Machine-learning estimates, not calculations

Q: What does surrogate r2SCAN+rVV10 give for a cubic LaSe(100)/tetragonal ZnGeP₂(110) stack (remark: this method failed a lab check: work of separation)?
A: The interface separation energy is 1.54 J/m^2.